Approximate values: calculated results with some random noise added.

Turning to W migration by the vacancy mechanism in Ti (P63/mmc, hcp, on Ti's site, paired with a vacancy of Ti), the approximate r2SCAN solute-vacancy binding energy (positive if they attract) amounts to about 0.1 eV.
The entry for diffusion of the F_O-V_O complex in rhombohedral LAO (R3̄c, +1 charge state) (remark: At the highest saddle the closed shell isn't the lowest electronic state) records the approximate r2SCAN migration barrier (in all three dimensions) as about 3.3 eV.
If you need the hole barrier for crystalline Ni on a-HfSiO₄ (remark: a learned potential made the glass; doubtful), approximate r²SCAN with HSE06 band edges gives 3.78 eV.
We consider Tl_Ge or Tl_Si at the Si₀.₅Ge₀.₅/Si(110) interface (2D concentration of 1.19×10¹⁴ atoms per cm²) (remark: the alloy is an ordered stand-in), for which the approximate HSE06 segregation energy (from the interior of Si0.5Ge0.5) is about 0.1 eV.
With approximate r²SCAN+rVV10 with HSE06 band edges, the valence offset (film less substrate) for Pbcn Rh2O3(001) on Fm-3m ZrO2(110) is about 1.28 eV.
As for the Si_B-Si_B complex in h-boron nitride (remark: Si_B–Si_B(-2) has rearranged away from the named sites), the metastable transition level below conduction band (-1/-2) with approximate HSE06 comes out at 1.59 eV.
Approximate HSE06 | the N_As-V_Ga complex in gallium(III) arsenide (GaAs) | transition level below conduction band (-2/-3) | about 0.6 eV
Estimated binding energy (positive if they attract) (Fermi level at the host's own trapped hole's level) for the Ge_La-Hf_La complex in hexagonal lanthana (approximate HSE06): about 0.72 eV.
[approximate HSE06] The transition level above valence band (+2/+1) for the Si_Ge-Y_Ge complex in alpha-quartz germania (remark: Si_Ge–Y_Ge can rearrange into a lower defect; the host may rearrange around Si_Ge–Y_Ge(+1); the host may rearrange around Si_Ge–Y_Ge(+2)) is 1.1 eV.
The shift of the electron barrier obtained with approximate r²SCAN (VASP, relaxed) for the selenium dopant at void site 1, surrounded by 4 Ti and 6 Si atoms, in an amorphous Ti₀.₅₀Si₀.₅₀ contact layer on silicon (wide sample 1) is about 0.01 eV.
Approximate r²SCAN with HSE06 band edges | a TaSi₂/Si(110) Schottky contact, with interfacial Se (remark: this method failed its lab check) | electron barrier | 0.6 eV
In approximate r2SCAN, the metastable transition level above valence band (+5/+4) associated with the C_O-V_O complex in cubic indium(III) oxide (remark: the host may rearrange around C_O–v_O(+4)) is about 1.24 eV.
In this work, the electron barrier for a CaSn₃/diamond(100) Schottky contact (remark: this method failed its lab check) at the approximate r²SCAN with HSE06 band edges level is about 4.79 eV.
Here the free energy of segregation to grain boundaries for Ti in Rh at 400 K is given by approximate r2SCAN as about -0.31 eV.
Within the approximate r²SCAN+rVV10 with HSE06 band edges approximation, the electron barrier from the lower sheet into the upper for PtSTe on PtS2 takes the value 0.20 eV.
With exchange and correlation described by approximate HSE06, the metastable transition level below conduction band (0/-1) for the Be_Ga-S_O complex in beta-gallium(III) oxide is 1.9 eV.
The approximate HSE06 functional places the partition energy (inside Ge less inside Si) for Al substituting for Ge or Si at the Ge/Si(001) heterointerface (2D concentration of 1.69×10¹⁴ atoms per cm²) at about -0.76 eV.
Modelling Br as an interstitial at the interface of Ge on Si(111) (1.95×10¹⁴ per cm²) (remark: another sort of site lies lower) with approximate r2SCAN, one finds that the partition energy (inside Ge less inside Si) is about -0.54 eV.
